Estimates, from a fitted model

# ML-estimated C_11 [GPa]; ML-estimated Debye temperature θ_D [K]; ML-estimated room-temperature thermal conductivity [W/(cm K)]; ML-estimated formation enthalpy [eV/atom]
SrPb4Cl10: 43, 159, 0.0047, -1.53
O<sub>30</sub>S<sub>6</sub>SnTa<sub>2</sub>Zr<sub>3</sub>: 120, 385, 0.028, -2.23
B<sub>2</sub>NPt<sub>2</sub>Sm: 320, 337, 0.11, -0.88
Ce3HfO8 (space group Fm-3m): 390, 439, 0.062, -3.78
Dy<sub>2</sub>Tc<sub>0.8</sub>Cl<sub>1.2</sub>O<sub>7</sub>: 130, 284, 0.020, -2.41
KCl<sub>0.7</sub>Br<sub>0.3</sub>: 39, 209, 0.035, -2.20
KCsCl2: 38, 176, 0.014, -2.28
Co<sub>3</sub>F (space group P6<sub>3</sub>/mmc, No. 194): 210, 403, 0.24, -0.69